Estimates from a network trained on simulations for real and hypothetical materials

amorphous SiO₂/HfO₂ with a mixed-oxide dipole layer (75% Rb, 25% Sr) | ML-r2SCAN (remark: a learned potential made the glass; this method failed a lab check; the HfO2 is largely crystalline) | threshold shift -2.014 V
NiSi₂(110)/ZrNCl monolayer | ML-r²SCAN+rVV10 | unrelaxed work of separation 0.28 J/m²
rhombohedral Ba₃Nb₂O₈(0001) deposited on monoclinic SrGeO₃(10-1) | ML-r²SCAN+rVV10 (remark: this method failed a lab check) | work of separation 0.62 J/m²
cubic TiPtAuZn (space group F-43m), neutral missing gold atom, Au-rich growth conditions | ML-r2SCAN | defect formation energy 0.56 eV
rhombohedral Ca₂Pt₃Sb (space group R-3m), neutral missing platinum atom, Pt-rich growth conditions | ML-r2SCAN | defect formation energy 1.40 eV
triclinic SrPdVO₅ (space group P-1), neutral missing oxygen atom, O-rich growth conditions | ML-r2SCAN | defect formation energy 1.85 eV
Y2Cu3Ni9 (space group C2/c) | ML-r2SCAN | plasma frequency 2.88 eV
orthorhombic Zr₂MoO₄(PO₄)₂(100) surface (space group Pbcn), from the bulk band edges | ML-HSE06 | ionization energy 9.24 eV